## ScTaFeCu4 (No. 221)
ML-DFT (r2SCAN) results
stiffness coefficient c44: 73.3 GPa

## HfReGaC (No. 160)
ML-DFT (r2SCAN) results
stiffness coefficient c44: 117.0 GPa

## LaMgPt (Cmcm)
ML-DFT (r2SCAN) results
stiffness coefficient c44: 25.0 GPa

## Ca2InZn2 (No. 15)
ML-DFT (r2SCAN) results
stiffness coefficient c44: 28.1 GPa

## La6Ga2O (No. 225)
ML-DFT (r2SCAN) results
stiffness coefficient c44: 25.6 GPa

## Zn2GaIn (No. 12)
ML-DFT (r2SCAN) results
stiffness coefficient c44: 21.7 GPa

## Hf2Co2Zn3 (No. 12)
ML-DFT (r2SCAN) results
stiffness coefficient c44: 76.9 GPa

## Y2MnIr3 (No. 194)
ML-DFT (r2SCAN) results
stiffness coefficient c44: 46.6 GPa

## Hf2Sc2V3ZnSi6 (No. 225)
ML-DFT (r2SCAN) results
stiffness coefficient c44: 100.1 GPa

## PdPt2 (No. 139)
ML-DFT (r2SCAN) results
stiffness coefficient c44: 74.6 GPa

## Zr4Zn2Si (No. 227)
ML-DFT (r2SCAN) results
stiffness coefficient c44: 54.9 GPa

## Ge2Co2Ni2InAl (No. 115)
ML-DFT (r2SCAN) results
stiffness coefficient c44: 81.1 GPa